Surrogate-model predictions

Compound	Symmetry	System	Method	Remark	Result
monoclinic HfO$_{2}$	-	aluminum atom occupying a hafnium lattice site complexed with a strontium atom occupying a hafnium lattice site	ML-estimated HSE06	-	pair binding energy for Fermi level at the host's own trapped hole's level (isolated defects minus complex) 0.6 eV
HfSiO4	I41/amd	Zn on Hf's site next to a vacancy of O	surrogate HSE06	shallow levels aren't counted	(0/2−) transition level below the conduction band 3.02 eV
anatase TiO2	I41/amd	Al on Ti's site next to In on Ti's site	ML-HSE06	-	pair binding energy for (Al$_{Ti}$–In$_{Ti}$)′′ formed from Al$_{Ti}$′ + In$_{Ti}$′ (isolated defects minus complex) -0.03 eV
monoclinic ZrO$_{2}$	P2$_{1}$/c, No. 14	germanium atom occupying a zirconium lattice site complexed with an indium atom occupying a zirconium lattice site	surrogate HSE06	shallow levels aren't counted	(+/0) donor level above the valence band 0.53 eV
α-quartz SiO$_{2}$	-	diffusion of the F$_{O}$-Vac$_{O}$ complex, q = +3	surrogate r2SCAN	-	migration barrier 3.28 eV
diamond cubic Si	-	interstitial oxygen atom complexed with an interstitial vanadium atom	ML-estimated HSE06	-	pair binding energy for (O$_{i}$–vanadium$_{i}$)$^{×}$ formed from O$_{i}^{×}$ + vanadium$_{i}^{×}$ (isolated defects minus complex) 0.66 eV
wurtzite ZnO	P63mc	vacancy of Zn next to interstitial vanadium (V, which isn't a vacancy)	estimated HSE06	-	pair binding energy for neutral defects (isolated defects minus complex) 6.61 eV
zinc blende BN	-	germanium atom occupying a boron lattice site complexed with an interstitial chlorine atom	ML-predicted HSE06	-	pair binding energy for (Ge$_{B}$–Cl$_{i}$)$^{×}$ formed from Ge$_{B}^{•}$ + Cl$_{i}$′ (isolated defects minus complex) 1.48 eV
bixbyite Sc$_{2}$O$_{3}$	-	interstitial potassium atom complexed with a scandium self-interstitial	ML-predicted HSE06	-	pair binding energy for (K$_{i}$–Sc$_{i}$)$^{•••}$ formed from K$_{i}^{•}$ + Sc$_{i}^{••}$ (isolated defects minus complex) -0.34 eV
bixbyite In$_{2}$O$_{3}$	Ia-3, No. 206	beryllium atom occupying an indium lattice site complexed with a beryllium atom occupying an indium lattice site	surrogate HSE06	shallow levels aren't counted	(+/0) donor level above the valence band 1.02 eV
rutile SnO$_{2}$	-	calcium atom occupying a tin lattice site complexed with an interstitial copper atom	estimated HSE06	shallow levels aren't counted	(+/0) donor level above the valence band 1.09 eV
2H-WSe$_{2}$	-	aluminum atom occupying a tungsten lattice site complexed with a phosphorus atom occupying a selenium lattice site	surrogate HSE06	-	pair binding energy for (Al$_{W}$–P$_{Se}$)′′ formed from Al$_{W}$′ + P$_{Se}$′ (isolated defects minus complex) -0.34 eV
HfZrO4	Pc	Ag on Zr's site next to N on O's site, an ordered alloy	ML-HSE06	shallow levels aren't counted	(4+/2+) transition level above the valence band 1.09 eV
cubic Y2O3	Ia-3	interstitial Cu next to interstitial Ni	ML-HSE06	-	pair binding energy for (Cu$_{i}$–Ni$_{i}$)$^{•}$ formed from Cu$_{i}^{•}$ + Ni$_{i}^{×}$ (isolated defects minus complex) 0.35 eV
4H-SiC	-	chlorine atom occupying a carbon lattice site complexed with an interstitial beryllium atom	ML-estimated HSE06	shallow levels aren't counted	(2+/+) double donor level below the conduction band 1.25 eV
wurtzite GaN	-	antimony atom occupying a gallium lattice site complexed with a nitrogen vacancy defect	ML-estimated HSE06	-	pair binding energy for (Sb$_{Ga}$–Vac$_{N}$)$^{•}$ formed from Sb$_{Ga}^{••}$ + Vac$_{N}$′ (isolated defects minus complex) 2.5 eV
rock salt MgO	-	diffusion of the Ti$_{Mg}$-Vac$_{Mg}$ complex, q = -2	surrogate HSE06	-	migration barrier 2.49 eV
2H-WS$_{2}$	-	manganese atom occupying a tungsten lattice site complexed with a tungsten vacancy defect	ML-estimated HSE06	shallow levels aren't counted	(−/2−) double acceptor level below the conduction band 0.51 eV
β-Ga$_{2}$O$_{3}$	-	interstitial boron (B$_{i}$) diffusion, q = +1	ML-r2SCAN	-	migration barrier 1.19 eV
zinc-blende AlAs	F-43m	Si on Al's site next to interstitial Cl	ML-estimated HSE06	-	pair binding energy for (Si$_{Al}$–Cl$_{i}$)$^{×}$ formed from Si$_{Al}^{•}$ + Cl$_{i}$′ (isolated defects minus complex) 0.66 eV
diamond (C)	-	substitutional antimony atom complexed with an interstitial oxygen atom	ML-predicted HSE06	-	pair binding energy for (Sb$_{C}$–O$_{i}$)′ formed from Sb$_{C}^{•}$ + O$_{i}$′′ (isolated defects minus complex) 3.17 eV
fluorite-type CaF$_{2}$	-	interstitial germanium (Ge$_{i}$) diffusion, q = 0	ML-predicted r2SCAN	-	migration barrier 0.76 eV
β-Si$_{3}$N$_{4}$	-	nitrogen vacancy defect complexed with an interstitial sodium atom	ML-estimated HSE06	-	pair binding energy for (Vac$_{N}$–Na$_{i}$)′ formed from Vac$_{N}$′′ + Na$_{i}^{•}$ (isolated defects minus complex) 3.1 eV
α-Al2O3	R-3c	Cd on Al's site next to a vacancy of O	ML-estimated HSE06	-	pair binding energy for (Cd$_{Al}$–Vac$_{O}$)$^{×}$ formed from Cd$_{Al}$′ + Vac$_{O}^{•}$ (isolated defects minus complex) 1.54 eV